Neural-network predictions for real and hypothetical materials

We ran ML-r²SCAN+rVV10 on Hf6InSb2 (P-62m) and found that its stiffness matrix element C<sub>33</sub> is 161 GPa. We ran ML-r²SCAN on Pt<sub>5</sub>Al<sub>2</sub> (P4/mmm, #123) and found that its stiffness matrix element C<sub>33</sub> is 315 GPa. We ran ML-r²SCAN+U on Tl<sub>2</sub>FeTeO<sub>6</sub> (P1, #1) and found that its stiffness matrix element C<sub>33</sub> is 101 GPa. When RuAs<sub>4</sub> (C2/m, #12) is calculated with ML-r²SCAN, the stiffness matrix element C<sub>33</sub> is 237 GPa. When Zr<sub>5</sub>As<sub>2</sub>Se<sub>4</sub> (R-3m, #166) is calculated with ML-r²SCAN+rVV10, the stiffness matrix element C<sub>33</sub> is 75 GPa. When Zr<sub>8</sub>Sn<sub>4</sub>OGa<sub>3</sub> (P-3m1, #164) is calculated with ML-r²SCAN, the stiffness matrix element C<sub>33</sub> is 199 GPa. We ran ML-r²SCAN on Ti<sub>2</sub>ZnAl<sub>3</sub> (Cmmm, #65) and found that its stiffness matrix element C<sub>33</sub> is 203 GPa. We ran ML-r²SCAN+U on MgZnMnSiO<sub>6</sub> (Cmce, #64) and found that its stiffness matrix element C<sub>33</sub> is 288 GPa. We ran ML-r²SCAN on MgAl<sub>2</sub>HfS<sub>6</sub> (R3, #146) and found that its stiffness matrix element C<sub>33</sub> is 142 GPa. When Y3NTe (I-4m2) is calculated with ML-r²SCAN, the stiffness matrix element C<sub>33</sub> is 147 GPa. We ran ML-r²SCAN on TlSm<sub>2</sub>CuTe<sub>4</sub> (Cmcm, #63) and found that its stiffness matrix element C<sub>33</sub> is 71 GPa. When Cu6PtGe (P-6m2) is calculated with ML-r²SCAN, the stiffness matrix element C<sub>33</sub> is 273 GPa.